{"compound": "a-Ta-Zn-Ni (38 at.% Zn and 8 at.% Ni, balance Ta)", "method": "ML-r2SCAN", "remark": "a learned potential made the glass; the modulus is about 15% above a fully relaxed glass's", "Young modulus [GPa]": 132}
{"compound": "amorphous Zn86Si14 oxide", "method": "ML-r2SCAN+rVV10", "remark": "a learned potential made the glass", "Young modulus [GPa]": 86}
{"compound": "melt-quenched amorphous Se-In-Te-As (14 at.% In, 10 at.% Te and 5 at.% As, balance Se)", "method": "ML-r2SCAN+rVV10", "remark": "a learned potential made the glass", "Young modulus [GPa]": 19.3}
{"compound": "amorphous C71Ni29 at 2.154 g/cm³", "method": "ML-r2SCAN+rVV10", "remark": "a learned potential made the glass", "Young modulus [GPa]": 190}
{"compound": "melt-quenched amorphous AlTiON (27.4 at.% Al, 12.9 at.% Ti, 45.4 at.% O and 14.3 at.% N)", "method": "ML-r2SCAN+rVV10", "remark": "a learned potential made the glass", "Young modulus [GPa]": 164}
{"compound": "melt-quenched amorphous Si-Se-Te-Ga (34 at.% Se, 15 at.% Te and 7 at.% Ga, balance Si)", "method": "ML-r2SCAN+rVV10", "remark": "a learned potential made the glass", "Young modulus [GPa]": 32.9}
{"compound": "melt-quenched amorphous zinc silicon tellurium oxide (Si/(Zn+Si+Te) = 0.29, Te/(Zn+Si+Te) = 0.16)", "method": "ML-r2SCAN+rVV10", "remark": "a learned potential made the glass", "Young modulus [GPa]": 70}
{"compound": "melt-quenched amorphous S-Ge-Sb (22 at.% Ge and 6 at.% Sb, balance S)", "method": "ML-r2SCAN+rVV10", "remark": "a learned potential made the glass", "Young modulus [GPa]": 13.3}
{"compound": "melt-quenched amorphous boron magnesium calcium oxide (Mg/(B+Mg+Ca) = 0.31, Ca/(B+Mg+Ca) = 0.22)", "method": "ML-r2SCAN+rVV10", "remark": "a learned potential made the glass", "Young modulus [GPa]": 77}
{"compound": "melt-quenched amorphous N-Ti (9 at.% Ti, balance N, 2.649 g/cm3)", "method": "ML-r2SCAN+rVV10", "remark": "a learned potential made the glass", "Young modulus [GPa]": 200}
{"compound": "melt-quenched amorphous Al-Ga-Y-O (cation ratio Al:Ga:Y = 74:17:9)", "method": "ML-r2SCAN+rVV10", "remark": "a learned potential made the glass", "Young modulus [GPa]": 144}
{"compound": "melt-quenched amorphous SiAlTaON (29.2 at.% Si, 5.3 at.% Al, 3.4 at.% Ta, 36.6 at.% O and 25.5 at.% N)", "method": "ML-r2SCAN+rVV10", "remark": "a learned potential made the glass", "Young modulus [GPa]": 143}
{"compound": "amorphous As59Nb22Se19", "method": "ML-r2SCAN+rVV10", "remark": "a learned potential made the glass", "Young modulus [GPa]": 46.4}
{"compound": "melt-quenched amorphous hafnium germanium niobium titanium oxide (Ge/(Hf+Ge+Nb+Ti) = 0.17, Nb/(Hf+Ge+Nb+Ti) = 0.11, Ti/(Hf+Ge+Nb+Ti) = 0.03)", "method": "ML-r2SCAN+rVV10", "remark": "a learned potential made the glass", "Young modulus [GPa]": 124}
{"compound": "amorphous Nb62Si38 oxide", "method": "ML-r2SCAN+rVV10", "remark": "a learned potential made the glass", "Young modulus [GPa]": 59}
{"compound": "amorphous Hf66Ga24Nb10 oxide", "method": "ML-r2SCAN+rVV10", "remark": "a learned potential made the glass", "Young modulus [GPa]": 134}